Machine-learning estimates, not calculations

When C on N's site next to interstitial K in wurtzite AlN (P63mc) is calculated with ML-estimated HSE06, the pair binding energy (energy cost of separating the pair) for E$_{F}$ = E$_{v}$ + E$_{g}$/2 is 0.92 eV. We ran estimated HSE06 on the complex formed by an Ag substitutional and a vanadium interstitial in c-Si and found that its pair binding energy (energy cost of separating the pair) for Ag$_\text{Si}^{0}$ + vanadium$_\text{i}^{2+}$ -> (Ag$_\text{Si}$–vanadium$_\text{i}$)$^{2+}$ is 1.06 eV. We ran ML-estimated HSE06 on the Li-Sc pair (LiZn–ScIn) in InGaZnO$_{4}$ (No. 10) (alloy in an ordered configuration) (remark: shallow levels aren't counted) and found that its (0/1+) defect level above the top of the valence band is 0.24 eV. When the N-Fe pair (N$_\text{C}$–Fe$_\text{i}$) in 4H-SiC is calculated with estimated HSE06, the pair binding energy (energy cost of separating the pair) for N$_\text{C}^{1+}$ + Fe$_\text{i}^{1+}$ -> (N$_\text{C}$–Fe$_\text{i}$)$^{2+}$ is -0.51 eV. We ran ML-predicted HSE06 on the C-Cu pair (C$_\text{O}$–Cu$_\text{i}$) in cubic In$_{2}$O$_{3}$ (remark: shallow levels aren't counted) and found that its (5+/7+) defect level above the top of the valence band is 0.83 eV. When the Be-S pair (BeAl–SO) in α-Al$_{2}$O$_{3}$ (No. 167) is calculated with surrogate HSE06 (remark: shallow levels aren't counted), the (1+/3+) defect level below the bottom of the conduction band is 6.5 eV. We ran ML-estimated HSE06 on the S-Li pair (S$_\text{Te}$–Li$_\text{i}$) in sphalerite-type CdTe and found that its pair binding energy (energy cost of separating the pair) for neutral defects is 0.04 eV. When the B-In pair (BSi–InSi) in beta-Si$_{3}$N$_{4}$ (No. 176) is calculated with ML-HSE06, the pair binding energy (energy cost of separating the pair) for neutral defects is 0.9 eV. When the Hf-I pair (HfZn–IO) in B4 ZnO is calculated with ML-estimated HSE06 (remark: shallow levels aren't counted), the (1+/3+) defect level below the bottom of the conduction band is 0.1 eV. When the Zr-vacancy pair (ZrB–VN) in BN (No. 216) is calculated with ML-HSE06, the pair binding energy (energy cost of separating the pair) for Zr$_\text{B}^{1+}$ + v$_\text{N}^{1+}$ -> (Zr$_\text{B}$–v$_\text{N}$)$^{2+}$ is 1.42 eV. When the Ca-Si pair (CaGa–SiO) in β-Ga$_{2}$O$_{3}$ (No. 12) is calculated with surrogate HSE06 (remark: shallow levels aren't counted), the (1+/3+) defect level above the top of the valence band is 2.51 eV. When P on Si's site next to Zr on Si's site in Si2N2O (Cmc21) is calculated with ML-predicted HSE06 (remark: shallow levels aren't counted), the (1−/1+) defect level above the top of the valence band is 4.35 eV. We ran estimated HSE06 on the Au-Cu pair (Au$_\text{Ge}$–Cu$_\text{i}$) in zinc-blende SiGe (No. 216) (alloy in an ordered configuration) (remark: shallow levels aren't counted) and found that its acceptor ionization energy (1−/0) is 0.68 eV. When the Te-Li pair (Te$_\text{O}$–Li$_\text{i}$) in monoclinic HfO$_{2}$ is calculated with ML-estimated HSE06 (remark: shallow levels aren't counted), the (1+/3+) defect level above the top of the valence band is 1.84 eV. We ran estimated HSE06 on Si on O's site next to a vacancy of Si in α-quartz SiO2 (P3221) and found that its pair binding energy (energy cost of separating the pair) for Si$_\text{O}^{0}$ + v$_\text{Si}^{1-}$ -> (Si$_\text{O}$–v$_\text{Si}$)$^{1-}$ is 8.82 eV. When the Al-Lu pair (AlSn–LuSn) in rutile SnO$_{2}$ (No. 136) is calculated with estimated HSE06, the pair binding energy (energy cost of separating the pair) for Al$_\text{Sn}^{1+}$ + Lu$_\text{Sn}^{0}$ -> (Al$_\text{Sn}$–Lu$_\text{Sn}$)$^{1+}$ is 1 eV.